However they are worded, all statements below give machine-learned estimates of the named method's results, not calculations or measurements. Some random noise has been added.

Estimated HSE predicts the binding energy (drop in energy from two distant neutral defects to one neutral pair) for a complex of one Fe atom adsorbed on the sheet and Re occupying one W site at nearest-neighbour separation in WSe₂ monolayer to be 1.4 eV.
Checked the estimated HSE binding energy (positive if they attract) (between neutral defects) for the N_O-Re_Hf complex in monoclinic hafnia (P2_1/c) and got about 2.3 eV.
The table lists the estimated HSE association energy (neutral pair from neutral constituents, energy cost of separating the pair) for Na on Sn's site next to interstitial Au in alpha-SnO (P4/nmm) as about 0.5 eV.
What does estimated HSE give for the pair binding energy (positive = bound) for neutral pair from neutral constituents of an interstitial Mn atom neighboring a N self-interstitial (Mn_{i}–N_{i}) in β-Si3N4 (#176)? 5.5 eV.
